Surrogate-model predictions

ML-estimated HSE06 predicts that As on Si's site next to Pd on Si's site in silicon has a binding energy with pair and constituents neutral of 1.06 eV.
ML-estimated HSE06 gives a complex of magnesium replacing a boron atom and a vacancy on the boron site in cubic BN an energy gain upon Mg_B(-1) + v_B(-1) → Mg_B–v_B(-2) of 0.58 eV.